Machine-learning estimates, not calculations

trigonal CaSb2O6(10-12) covered by cubic ZrO2(110) / ML-predicted r2SCAN+rVV10 / W_sep: 1.8 J m-2
VSi-ended A15-structured V3Si(001) covered by Re(0001) / ML-predicted r2SCAN+rVV10 (remark: this method has passed no lab check, and failed one on pairs that react) / W_sep: 5.5 J m-2
tetragonal ZnP2(001) covered by cubic LaNi2(110) / ML-predicted r2SCAN+rVV10 (remark: this method failed a lab check: work of separation) / W_sep: 1.9 J m-2
I4/mmm MoSi2(001) on Pnma BiF3(010) / ML-predicted r2SCAN+rVV10 (remark: this method failed a lab check: work of separation) / W_sep: 1.2 J m-2
Fm-3m HfC(100) on Cmcm SrSn(001) / ML-predicted r2SCAN+rVV10 / W_sep: 1.1 J m-2
hexagonal Be(0001) covered by tetragonal CuAl2(110) / ML-predicted r2SCAN+rVV10 / W_sep: 2.2 J m-2
rhombohedral Sb2TeSe2(0001) covered by orthorhombic Ni2Si(001) / ML-predicted r2SCAN+rVV10 (remark: this method failed a lab check: work of separation) / W_sep: 1.2 J m-2
sodalite-type Ca4Al6O13(100) covered by β-Li3Sb(100) / ML-predicted r2SCAN+rVV10 / W_sep: 1.3 J m-2
MgCu2-type HfMo2(110) covered by TaN(11-20) (P-6m2) / ML-predicted r2SCAN+rVV10 / W_sep: 4.4 J m-2
tetragonal PdS(101) covered by cubic HfN(100) / ML-predicted r2SCAN+rVV10 (remark: this method failed a lab check: work of separation) / W_sep: 2.1 J m-2
rhombohedral InSe(0001) covered by rhombohedral Fe2O3(10-11) / ML-predicted r2SCAN+rVV10 / W_sep: 0.3 J m-2
trigonal GaAsO4(0001) covered by hexagonal Mg(0001) / ML-predicted r2SCAN+rVV10 (remark: this method failed a lab check: work of separation) / W_sep: 2.9 J m-2